Estimates, from a fitted model

Columns: ML-estimated elastic constant C12 [GPa]; ML-estimated average volume per atom [Å³]; ML-estimated Debye temperature θ_D [kelvins]; ML-estimated incompressibility [GPa]
Re(BMo)2, 201 11.07 542 338
Mn0.9Cu0.1, 63 13.14 418 102
scandium(II) oxide, 76 11.30 666 173
Fe0.05Ni0.95 (Fm-3m, No. 225), 151 10.97 467 192
F2, 3.57 15.15 157 4.01
Er2Mo2O7 (Fd-3m, No. 227), 124 12.13 469 173
MgPt2, 137 15.86 268 174
LiErS2, 31.7 20.3 313 53
CMo7, 188 14.23 431 282
Fe0.57Ni3.43, 154 11.05 456 186
TmCoAl, 57 17.50 301 95
Nb0.75Ti0.25B1.97, 104 8.89 912 272
NiClF (P4/nmm, No. 129), 47.6 15.59 309 43.1
Sr4SiTe2O4, 45.0 21.5 269 59
Pt0.9977Au0.0023 (Fm-3m, No. 225), 251 15.11 238 286
indium orthoarsenate, 70 12.81 395 88
KCd0.94Ca0.06F3, 34.7 16.36 313 55
CaH3, 10.5 10.44 584 42.7
Nb0.77Mo0.23, 140 17.32 297 190
RbBr0.41Cl0.59, 6.8 37.7 154 16.0
B1.1Rh0.9Cu0.1 (P63/mmc, No. 194), 197 9.89 521 251
Nd3BMoO9, 61 13.02 381 101
GeC, 114 11.92 741 198
Ge3Co5 (P63/mmc, No. 194), 136 12.07 402 181
TbN3, 62 13.41 355 88
Sr2Ir17, 160 15.77 324 257
NaLuTa3InO11, 114 12.09 410 162
Cs2GeH6, 7.0 19.10 169 10.3
rubidium strontium fluoride, 21.0 20.1 295 42.7
PbMg0.16P0.84O3 (Pm-3m, No. 221), 35.2 13.97 314 64
Cr3.52Si0.48, 88 11.75 626 178
CeTa2Cu2B (P6/mmm), 78 15.92 284 144